Machine-learning estimates, not calculations

We ran surrogate HSE on a lithium interstitial neighboring a manganese interstitial (Liᵢ–Mnᵢ) in GaN and found that its binding energy Eb (positive means attraction) for Liᵢ⁺ + Mnᵢ²⁺ ⇌ (Liᵢ–Mnᵢ)³⁺ is -0.71 eV.